Predictions of a model fitted to DFT for real and hypothetical materials

Task: estimate the ML-RPBE result for Mn4Ni3CuAs4(001) surface [P4/nmm].
Answer: Ead of H using RPBE 0.27 eV

Q: What does ML-RPBE give for Sr7Ca5(130) surface [Cmmm]?
A: The Ead of H using RPBE is -0.64 eV.

Q: What does ML-BEEF-vdW, on RPBE's structures give for the (100) surface of MgSc5S6 [C2/m]?
A: The N adsorption energy (BEEF-vdW) is 0.28 eV.

Q: What does an ML model of the study of adsorption in HSE06 (starting from r2SCAN+rVV10's structures) give for ordered ZnTe0.5S0.5(110) surface [I-42d]?
A: The Ead of S using HSE06 is 0.76 eV.

Q: What does ML-RPBE give for Sc2Mn2GaPdW(21-31) surface [P63mc]?
A: The ΔE_OH* (RPBE) is -1.81 eV.

Q: What does ML-r²SCAN give for the (100) surface of BaNi2Si2 [P4/nmm]?
A: The ΔE_ads(NH3) at the r²SCAN level is -0.84 eV.

Q: What does ML-BEEF-vdW, on RPBE's structures give for MgCuSi(10-1) surface [P2/m]?
A: The H adsorption energy (BEEF-vdW) is -0.18 eV.

Task: estimate the ML-RPBE result for the (10-14) surface of VTaGe2 [P-3m1].
Answer: ΔE_CO* (RPBE) -1.47 eV

Q: What does ML-r²SCAN give for Pt43In14Al2(0001) surface [P-3]?
A: The adsorption energy E_ads of O at the r2SCAN level is 1.47 eV.

Q: What does an ML model of the study of adsorption in HSE06+D4 (starting from r2SCAN's structures) give for Ta2VOs(111) surface [Fm-3m]?
A: The energy of adsorption of sulfur from D4-corrected HSE06 is -3.66 eV.

Q: What does ML-r²SCAN give for Ag2TiTeO6(10-17) surface [R3]?
A: The ΔE_ads(H2O) at the r²SCAN level is -0.89 eV.

Q: What does an ML model of the study of adsorption in HSE06+D4 (starting from r2SCAN+rVV10's structures) give for BaCu2HfS4(100) surface [I222]?
A: The HSE06-D4 adsorption energy of CO is -0.70 eV.